A fitted model's guesses for materials that may not exist:

Compound, Space group, Case, Theory, Result
Y13Pd2, P-1, (010) surface, an ML model of the study of adsorption in HSE06+D4 (starting from r²SCAN's structures), H adsorption energy (HSE06+D4) -1.27 eV
Ba5Ga6Te14, P21/c, (1 2 0) facet, an ML model of the study of adsorption in HSE06 (starting from r²SCAN's structures), ΔE_S* (HSE06) -0.05 eV
Sn2Se3, Fddd, (0 1 0) facet, an ML model of the study of adsorption in HSE06 (starting from r²SCAN's structures), ΔE_O* (HSE06) 1.71 eV
Nb3Zr5, Im-3m, (1 1 0) facet, ML-RPBE, nitrogen adsorption energy calculated with the RPBE functional -2.66 eV
Y4AlSeS2, P2/m, (001) surface, ML-r²SCAN, Ead of Cl using r²SCAN -2.89 eV
Ba8Ge2P, C2/m, (2 0 1) facet, an ML model of the study of adsorption in HSE06+D4 (starting from r²SCAN's structures), H adsorption energy (HSE06+D4) -0.81 eV
TiV3, Pm-3m, (1 1 1) facet, ML-r²SCAN, Ead of H using r²SCAN -1.14 eV
TaTi3V3W, P-3m1, (10-13) facet, an ML model of the study of adsorption in HSE06 (starting from r²SCAN's structures), ΔE_C* (HSE06) 0.10 eV
LaHg3, P63/mmc, (10-10) facet, ML-RPBE, hydrogen adsorption energy calculated with the RPBE functional 0.25 eV
Pd20Sb7, R-3, (11-26) facet, an ML model of the study of adsorption in HSE06 (starting from r²SCAN's structures), ΔE_H* (HSE06) -0.58 eV
HgIn4P4S, R3m, (11-20) facet, ML-RPBE, oxygen adsorption energy calculated with the RPBE functional 0.70 eV
FePt6, C2/m, (111) surface, ML-r²SCAN, r2SCAN Ead(CO) -1.98 eV
Cr2GaC, P63/mmc, (10-10) facet, ML-r²SCAN, Ead of F using r²SCAN -0.90 eV
ThCoSi, Pnma, (100) surface, ML-RPBE, nitrogen adsorption energy calculated with the RPBE functional -1.42 eV
Mo3AsTe3, P63/m, (10-10) facet, ML-r²SCAN, Ead of N using r²SCAN 0.03 eV
Ru9Zn7As8, Fm-3m, (1 1 0) facet, ML-RPBE, nitrogen adsorption energy calculated with the RPBE functional -0.03 eV